A fitted model's guesses for known or invented materials (not first-principles results).

amorphous TaSiYOx (Ta:Si:Y = 45:30:25) was studied in ML-DFT (r2SCAN) (remark: a learned potential made the glass), where its formation energy equals -3.15 eV/atom.
amorphous As14Ge5Te81 was studied in ML-r2SCAN+D3 (remark: a learned potential made the glass), where its formation energy equals 0.12 eV/atom.
amorphous Ge44Ga13Te43 was studied in ML-r2SCAN+D3 (remark: a learned potential made the glass), where its formation energy equals -0.02 eV/atom.
Within ML-DFT (r2SCAN), amorphous AlSiSrOx (Al:Si:Sr = 50:25:25) (remark: a learned potential made the glass) is found to have a formation energy of -3.16 eV/atom.
Within ML-r2SCAN+D3, amorphous Ge–Si–Se (32 at.% Ge, 12 at.% Si and 56 at.% Se) (remark: a learned potential made the glass) is found to have a formation energy of -0.22 eV/atom.
amorphous Si–As–Se (8 at.% Si, 34 at.% As and 58 at.% Se) was studied in ML-r2SCAN+D3 (remark: a learned potential made the glass), where its formation energy equals -0.11 eV/atom.
amorphous SiLaTiOx (Si:La:Ti = 54:38:8) was studied in ML-DFT (r2SCAN) (remark: a learned potential made the glass), where its formation energy equals -3.28 eV/atom.
Within ML-r2SCAN+D3, amorphous As–S (43 at.% As and 57 at.% S) (remark: a learned potential made the glass) is found to have a formation energy of -0.05 eV/atom.